Estimates for ideal, clean interfaces

| Crystal | Functional | Remark | Result |
|---|---|---|---|
| cubic TbHg(100) deposited on orthorhombic Cu3Ge(001) | surrogate r2SCAN+rVV10 | - | ideal work of separation (W_sep) 2.71 J/m^2 |
| Al(001) deposited on KCl(110) | surrogate r2SCAN+rVV10 | this method failed a lab check: a work of adhesion's change between two substrates | separation work 0.33 J/m^2 |
| rhombohedral PdCoO2(01-15) deposited on hexagonal Hf(10-11) | surrogate r2SCAN+rVV10 | - | ideal work of separation (W_sep) 4.96 J/m^2 |
| Pm-3m YbPd(111) on Fm-3m Co(110) | surrogate r2SCAN+rVV10 | - | ideal work of separation (W_sep) 2.71 J/m^2 |
| CuAu(101) deposited on N-terminated Ti3AlN(111) | surrogate r2SCAN+rVV10 | this method has passed no lab check, and failed one on pairs that react | separation work 2.44 J/m^2 |
| trigonal Co2AlSi2(01-11) deposited on cubic TiRu(111) | surrogate r2SCAN+rVV10 | - | ideal work of separation (W_sep) 4.26 J/m^2 |
| cubic NbRuSb(110) deposited on cation-ordered rock-salt Li3NbO4(110) | surrogate r2SCAN+rVV10 | - | ideal work of separation (W_sep) 0.91 J/m^2 |
| hexagonal Mg(10-11) deposited on cubic Xe(110) | surrogate r2SCAN+rVV10 | this method failed a lab check: work of separation | ideal work of separation (W_sep) 0.14 J/m^2 |
| Y(0001) deposited on ZnTiO3(10−14) | surrogate r2SCAN+rVV10 | this method failed a lab check: a work of adhesion's change between two substrates | separation work 2.99 J/m^2 |
| monoclinic TiO(20-1) deposited on tetragonal CuAl2(110) | surrogate r2SCAN+rVV10 | - | ideal work of separation (W_sep) 1.97 J/m^2 |
| 1T-PdTe2(0001) deposited on cubic CoAl(110) | surrogate r2SCAN+rVV10 | - | ideal work of separation (W_sep) 1.76 J/m^2 |
| tetragonal PrOBr(001) deposited on cubic SrTiO3(100) | surrogate r2SCAN+rVV10 | - | ideal work of separation (W_sep) 0.4 J/m^2 |
| tetragonal Sn(101) deposited on cubic MgAu(100) | surrogate r2SCAN+rVV10 | - | ideal work of separation (W_sep) 1.58 J/m^2 |
| monoclinic TaSe3(001) deposited on orthorhombic CuTe(001) | surrogate r2SCAN+rVV10 | - | ideal work of separation (W_sep) 0.29 J/m^2 |
| hexagonal Ru(0001) deposited on cubic Mo3Ge(100) | surrogate r2SCAN+rVV10 | - | ideal work of separation (W_sep) 4.59 J/m^2 |
| tetragonal Ti5Se4(100) deposited on cubic Ta3Al2C(100) | surrogate r2SCAN+rVV10 | - | ideal work of separation (W_sep) 1.85 J/m^2 |
| α2-Ti3Al(0001) deposited on tetragonal Ba2ZnN2(001) | surrogate r2SCAN+rVV10 | this method failed a lab check: work of separation | ideal work of separation (W_sep) 1.4 J/m^2 |
| fcc Rh(110) deposited on C15 HfMo2(100) | surrogate r2SCAN+rVV10 | - | ideal work of separation (W_sep) 6.21 J/m^2 |
| monoclinic Ni3Sn4(100) deposited on fcc Cu(110) | surrogate r2SCAN+rVV10 | - | ideal work of separation (W_sep) 2.74 J/m^2 |
| cubic RbF(100) deposited on orthorhombic Sr2Ta2O7(010) | surrogate r2SCAN+rVV10 | - | ideal work of separation (W_sep) 0.65 J/m^2 |
| fcc Ni(100) deposited on cubic LaN(100) | surrogate r2SCAN+rVV10 | this method failed a lab check: work of separation | ideal work of separation (W_sep) 1.9 J/m^2 |
| rhombohedral CaCN2(01-12) deposited on kesterite Cu2ZnSnS4(100) | surrogate r2SCAN+rVV10 | - | ideal work of separation (W_sep) 0.27 J/m^2 |
| SnSe(100) (Pnma) deposited on rhombohedral RbLuSe2(11-20) | surrogate r2SCAN+rVV10 | - | ideal work of separation (W_sep) 0.43 J/m^2 |
| anti-ThCr2Si2-type La2BiO2(101) deposited on rhombohedral Y2C(0001) | surrogate r2SCAN+rVV10 | - | ideal work of separation (W_sep) 1.81 J/m^2 |
| α-Pa(110) deposited on monoclinic LaVO4(010) | surrogate r2SCAN+rVV10 | this method failed a lab check: work of separation | ideal work of separation (W_sep) 2.4 J/m^2 |
| orthorhombic CoB(110) deposited on hexagonal Re(0001) | surrogate r2SCAN+rVV10 | - | ideal work of separation (W_sep) 4.99 J/m^2 |
| P4/mmm PdHg(101) on Cmcm TiSi2(021) | surrogate r2SCAN+rVV10 | - | ideal work of separation (W_sep) 2.21 J/m^2 |
| monoclinic NbSb2(001) deposited on rhombohedral InF3(10-14) | surrogate r2SCAN+rVV10 | this method failed a lab check: work of separation | ideal work of separation (W_sep) 2.09 J/m^2 |
| P63/mmc Ti2GaN(0001) on P4/mmm TaRu(110) | surrogate r2SCAN+rVV10 | - | ideal work of separation (W_sep) 5.32 J/m^2 |
| hexagonal Dy(0001) deposited on c-BN(110) | surrogate r2SCAN+rVV10 | this method failed a lab check: work of separation | ideal work of separation (W_sep) 2.51 J/m^2 |
| tetragonal V5Si3(110) deposited on orthorhombic RuSb2(101) | surrogate r2SCAN+rVV10 | this method failed a lab check: work of separation | ideal work of separation (W_sep) 3.33 J/m^2 |
| C15 PrMg2(111) deposited on cubic LaRh2(111) | surrogate r2SCAN+rVV10 | - | ideal work of separation (W_sep) 2.39 J/m^2 |